Machine-learning estimates, not calculations

Q: What does estimated HSE06 give for P on Si's site next to interstitial Na in diamond cubic Si (Fd-3m)?
A: The binding energy (P_Si^+ + Na_i^+ + 2 e⁻ ⇌ (P_Si-Na_i)^0, isolated defects minus complex) is 0.07 eV.

Q: What does ML-estimated HSE06 give for the La_Al-V_La associate in rhombohedral perovskite AlLaO3 (remark: shallow levels aren't counted)?
A: The (2+/+) thermodynamic transition level above the valence band edge is 0.39 eV.

Task: estimate the ML-HSE06 result for W on Hf's site next to Y on Hf's site in HfSiO4 (I41/amd).
Answer: binding energy (W_Hf^+ + Y_Hf^- ⇌ (W_Hf-Y_Hf)^0, isolated defects minus complex) 0.33 eV

Task: estimate the surrogate HSE06 result for the C_O-Cl_i associate in α-Al2O3 (remark: shallow levels aren't counted).
Answer: (-/3-) thermodynamic transition level above the valence band edge 5.82 eV

Task: estimate the surrogate HSE06 result for Al on Zn's site next to Hf on Zn's site in InGaZnO4 (P2/m) (an ordered alloy).
Answer: binding energy (Al_Zn^+ + Hf_Zn^2+ ⇌ (Al_Zn-Hf_Zn)^3+, isolated defects minus complex) -0.51 eV

Task: estimate the ML-estimated HSE06 result for the Li_Be-Si_Be associate in wurtzite BeO (No. 186).
Answer: binding energy (Li_Be^- + Si_Be^2+ ⇌ (Li_Be-Si_Be)^+, isolated defects minus complex) 1.3 eV

Task: estimate the ML-estimated HSE06 result for the Mn_In-F_i associate in zinc-blende InP (No. 216).
Answer: binding energy (Mn_In^0 + F_i^- ⇌ (Mn_In-F_i)^-, isolated defects minus complex) 0.38 eV

Q: What does surrogate HSE06 give for the Al_Ga-Cl_i associate in zinc-blende GaP (remark: shallow levels aren't counted)?
A: The (0/-) thermodynamic transition level below the conduction band edge is 1.11 eV.